Machine-learning estimates, not calculations

| compound | symmetry | case | theory | result |
|---|---|---|---|---|
| Hf0.5Zr0.5O2 in hafnia's polar orthorhombic form, with Hf and Zr in alternate (001) planes | - | substitutional S on the O sublattice paired with a Sc_Hf substitution | ML-HSE06 | binding energy evaluated at mid-gap 0.22 eV |
| rutile TiO2 | P42/mnm | Cu at an interstitial site adjacent to the Te-on-O substitution | surrogate HSE06 | binding energy (positive if they attract) (Te_O(+6) + Cu_i(+2) → Te_O–Cu_i(+8)) -0.67 eV |
| InGaZnO4 | P2/m | complex of phosphorus substituting for zinc and a vacant indium site, an ordered alloy | surrogate HSE06 | binding energy (positive if they attract) (P_Zn(+3) + v_In(-3) → P_Zn–v_In(0)) 3.05 eV |
| germanium | - | Zn_Ge substitutional defect next to the Fe_i defect | ML-estimated HSE06 | pair binding energy at total charge 0 1.03 eV |
| rutile SnO2 | P42/mnm | Zn substituting for Sn and Mo occupying one Sn site side by side | surrogate HSE06 | neutral complex dissociation energy 4.71 eV |
| C | Fd-3m | As on C's site next to W on C's site | ML-predicted HSE06 | binding energy associated with As_C(+1) + W_C(-1) → As_C–W_C(0) 2.31 eV |
| β-Ga2O3 | - | nearest-neighbour pair of a single F atom replacing O and the Zr-on-Ga substitution | ML-HSE06 | association energy for F_O(+1) + Zr_Ga(+1) → F_O–Zr_Ga(+2) -0.62 eV |
| monoclinic HfO2 | - | Sc substituting for Hf beside a Mo_Hf substitution | ML-estimated HSE06 | binding energy (positive if they attract) (Fermi level at mid-gap) 0.29 eV |
| 4H-SiC | P63mc | substitutional Sb on the C site adjacent to an extra Cl atom between lattice sites | estimated HSE06 | binding energy for all-neutral constituents 2.2 eV |
| α-Al2O3 | - | complex of sulfur substituting for oxygen and interstitial copper | ML-estimated HSE06 | binding energy (Fermi level at the conduction band's bottom) 0.85 eV |
| bulk hexagonal BN | - | La on B's site next to N on B's site | ML-predicted HSE06 | neutral binding energy 1.46 eV |
| zinc-blende AlAs | - | N on As's site next to Te on As's site | ML-HSE06 | complex binding energy for total charge +1 0.13 eV |
| 2H-WS2 | - | complex of O at a S site and Zn substituting for W | ML-estimated HSE06 | complex binding energy for total charge 0 0.38 eV |
| quartz-type GeO2 | - | nearest-neighbor pair of substitutional phosphorus on the germanium sublattice and beryllium at a germanium site | estimated HSE06 | binding energy (attraction positive) for Be_Ge(-1) + P_Ge(+1) → Be_Ge–P_Ge(0) 1.14 eV |
| m-ZrO2 | - | Ta_Zr substitutional defect and the Ni interstitial side by side | ML-HSE06 | binding energy for E_F pinned at mid-gap -0.12 eV |
| wurtzite GaN | P63mc | single W atom replacing Ga as a nearest neighbour of the V_Ga defect | ML-estimated HSE06 | E_B (neutral) 5.13 eV |
| 2H-WSe2 | - | complex of Ge substituting for W and an interstitial H atom at nearest-neighbour separation | ML-HSE06 | binding energy (positive if they attract) (Fermi level at mid-gap) 1.19 eV |
| zinc-blende InP | - | complex of an interstitial N atom and a vacant P site at nearest-neighbour separation | ML-estimated HSE06 | energy gain upon v_P(+1) + N_i(+1) → v_P–N_i(+2) 1.57 eV |
| bixbyite In2O3 | Ia-3 | copper interstitial paired with an O_i interstitial | ML-predicted HSE06 | association energy for Cu_i(+1) + O_i(0) + e⁻ → Cu_i–O_i(0) 1.4 eV |
| beta-Si3N4 | - | Be replacing a Si atom next to Ge on the Si site | ML-estimated HSE06 | stabilization energy of the pair in Be_Si(0) + Ge_Si(0) → Be_Si–Ge_Si(0) 0.15 eV |
| zinc-blende GaAs | F-43m | O_As-Sc_Ga pair | surrogate HSE06 | binding energy (positive if they attract) (O_As(-1) + Sc_Ga(0) → O_As–Sc_Ga(-1)) 0.92 eV |
| silicon | - | interstitial F next to interstitial Mn | ML-predicted HSE06 | neutral-state association energy 1.8 eV |
| cubic BAs | F-43m | V_B vacancy beside Ge replacing a B atom | ML-estimated HSE06 | stabilization energy of the pair in Ge_B(+1) + v_B(0) → Ge_B–v_B(+1) 0.4 eV |
| wurtzite AlN | - | nearest-neighbor pair of P substituting for Al and As substituting for N | ML-estimated HSE06 | complex binding energy, As_N(0) + P_Al(0) → As_N–P_Al(0) 1.3 eV |